{"formula": "CdAl2Te4", "sg": "I-4, tetragonal", "xc": "ML-r2SCAN meta-GGA", "r2SCAN-calculated ε_inf": 7.1}
{"formula": "barium carbonate (BaCO3)", "sg": "P2_1/m, monoclinic", "xc": "ML-r2SCAN and r2SCAN+rVV10", "electronic contribution to the dielectric constant": 2.7}
{"formula": "MgLa2S4", "sg": "Fd-3m, cubic", "xc": "ML-r2SCAN meta-GGA", "r2SCAN-calculated ε_inf": 4.9}
{"formula": "CaZn2F6", "sg": "C2/m, monoclinic", "xc": "ML-r2SCAN meta-GGA", "electronic contribution to the dielectric constant": 2.2}
{"formula": "Ca(SCN)Cl", "sg": "P2_1/m, monoclinic", "xc": "ML-r2SCANh", "electronic contribution to the dielectric constant": 3.2}
{"formula": "NaSi2N3", "sg": "Cmc2_1, orthorhombic", "xc": "ML-r2SCAN meta-GGA", "electronic contribution to the dielectric constant": 4.0}
{"formula": "ScMoSi62", "sg": "R3m, rhombohedral", "xc": "ML-HSE06 hybrid DFT", "electronic contribution to the dielectric constant": 12}
{"formula": "YFeS3", "sg": "Pnma, orthorhombic", "xc": "ML-r2SCAN+U and HSE06", "electronic contribution to the dielectric constant": 10}
{"formula": "CuCd2PS4", "sg": "I-42m, tetragonal", "xc": "ML-HSE06 hybrid DFT", "electronic contribution to the dielectric constant": 6.1}
{"formula": "Cu2TaO4", "sg": "P-1, triclinic", "xc": "ML-PBE0", "electronic contribution to the dielectric constant": 5.1}
{"formula": "Ca2Ga2O5", "sg": "Pbca, orthorhombic", "xc": "ML-r2SCAN meta-GGA", "electronic contribution to the dielectric constant": 3.4}
{"formula": "silver indium tungstate (AgInW2O8)", "sg": "P2/c, monoclinic", "xc": "ML-r2SCANh", "electronic contribution to the dielectric constant": 4.6}
{"formula": "RbY2TlO5", "sg": "P4_1, tetragonal", "xc": "ML-HSE06 hybrid DFT", "electronic contribution to the dielectric constant": 3.9}
{"formula": "calcium pyroarsenate (Ca2As2O7)", "sg": "P4_12_12, tetragonal", "xc": "ML-HSE06 hybrid DFT", "electronic contribution to the dielectric constant": 2.9}
{"formula": "CdC10N2Cl8Br2", "sg": "Cmmm, orthorhombic", "xc": "ML-HSE06 hybrid DFT", "electronic contribution to the dielectric constant": 3.0}
{"formula": "Zn2CoV2O8", "sg": "Cmce, orthorhombic", "xc": "ML-HSE06, on the structure from r2SCAN+U", "electronic contribution to the dielectric constant": 4.5}
{"formula": "scandium oxyhydroxide (ScO(OH))", "sg": "R3m, rhombohedral", "xc": "ML-r2SCAN meta-GGA", "electronic contribution to the dielectric constant": 3.5}
{"formula": "KSbBrF3", "sg": "I-42m, tetragonal", "xc": "ML-HSE06 hybrid DFT", "electronic contribution to the dielectric constant": 2.8}
{"formula": "KAl7Si2F30", "sg": "P-3, trigonal", "xc": "ML-r2SCANh", "electronic contribution to the dielectric constant": 1.9}
{"formula": "Ta4Si3O16", "sg": "I-43m, cubic", "xc": "ML-r2SCAN and HSE06", "electronic contribution to the dielectric constant": 3.5}
{"formula": "ordered Sr0.25Ca0.75O", "sg": "Pm-3m, cubic", "xc": "ML-r2SCAN meta-GGA", "r2SCAN-calculated ε_inf": 3.5}
{"formula": "CuAl2SbO6", "sg": "P-1, triclinic", "xc": "ML-r2SCANh", "electronic contribution to the dielectric constant": 3.5}
{"formula": "Tl3AlSb2S2Se4", "sg": "P2/m, monoclinic", "xc": "ML-r2SCAN meta-GGA", "electronic contribution to the dielectric constant": 12}
{"formula": "silver hydride (AgH)", "sg": "P6_3mc, hexagonal", "xc": "ML-r2SCAN and r2SCAN+rVV10", "electronic contribution to the dielectric constant": 7.5}